According to ML-r2SCAN with HSE06's shift, melt-quenched amorphous germanium-arsenic-selenium (27 at.% Ge, 31 at.% As and 42 at.% Se) (remark: a learned potential made the glass; this method failed a lab check) has an estimated Tauc gap of 1.15 eV.